Rb2CdBr4 (Cmmm) by ML-r2SCAN+rVV10 -> predicted band-gap energy 3.6 eV
K2TiO3 (Cmcm), Cl on O's site by ML-r2SCAN with HSE06 band edges (remark: further charges may be stable) -> acceptor ionization energy (0/−1) 4.9 eV
Na2Co2C(10-17) (R-3m, no. 166) by ML-r²SCAN -> electron work function 2.9 eV
cubic CdF2(110) on a β-MoTe2(001) substrate by ML-r2SCAN+rVV10 (remark: this method failed a lab check) -> ideal work of separation 0.4 J m-2
Ba2Zn(PO4)2 (C2/m, no. 12) by ML-r²SCAN -> m_e* 0.6 m0
ordered HgW1.5Mo0.5Se4 (P-3m1, no. 164) by ML-r2SCAN+rVV10 -> predicted band-gap energy 0.7 eV
ordered AgZnGe0.5Si0.5Te3 (P21, no. 4) by ML-r²SCAN -> valence-band hole effective mass 0.6 m0
non-crystalline ZrCoB (atomic ratio Zr:Co:B = 49:29:22) by ML-r²SCAN (remark: a learned potential made the glass; the modulus is about 15% above a fully relaxed glass's) -> Young's modulus E 113 GPa
BaSr3Y2V6O22 (C2) by ML-r²SCAN -> m_e* 6 m0
SrMg5Sb4 (P-1, no. 2) by ML-r²SCAN -> m_e* 0.4 m0
Zr2Sc8SiP4Se4 (P63/mmc, no. 194) by ML-r²SCAN -> K_0 102 GPa
SrB2Si2 (I4/mmm, no. 139) by ML-r²SCAN -> electron-phonon resistivity at 300 K 24 uOhm cm
YNbGeO5 (P-6m2, no. 187) by ML-r²SCAN -> m_e* 1.2 m0
C12H14N10O (P-1, no. 2) by ML-r²SCAN -> valence-band hole effective mass 10 m0
hexagonal TaS2(0001) on a rhombohedral Pt2Te3(0001) substrate by ML-r2SCAN+rVV10 (remark: this method failed a lab check) -> ideal work of separation 0.4 J m-2
Cd3UO6 (P21/c, no. 14) by ML-r²SCAN -> static ε_r 21
Fm-3m BaO(100) on P42/mnm TiO2(100) by ML-r2SCAN+rVV10 with HSE06 band edges -> barrier height for holes going from BaO to TiO2 2.4 eV
bilayer CrPSe3 by ML-r2SCAN+rVV10 (remark: this method failed a lab check) -> W_sep 0.29 J m-2
TaSe2S (Cmcm, no. 63) by ML-r2SCAN+rVV10 -> predicted band-gap energy 0.0 eV
Zr7MoO16F16 (P21), (20-1) surface, from the bulk band edges by ML-r2SCAN+rVV10 -> ionization potential 7.9 eV
ordered Sr1.5Ca0.5Si(110) (Ibam, no. 72), from the bulk band edges by ML-r²SCAN -> ionization potential 2.4 eV
MgZnWO4F2(310) (P2/c, no. 13) by ML-r²SCAN -> ionization potential 7.6 eV
PdGeS3 (C2/m, no. 12), Cl incorporated on the S sublattice (ClS) by an ML model of the study of a defect (r2SCAN+rVV10, against HSE06's band edges) (remark: further charges may be stable) -> mid-gap defect formation energy in the most favourable chemical-potential limit 1.0 eV
Cs2BaCdF6 (Fm-3m, no. 225) by ML-r²SCAN -> valence-band hole effective mass 1.9 m0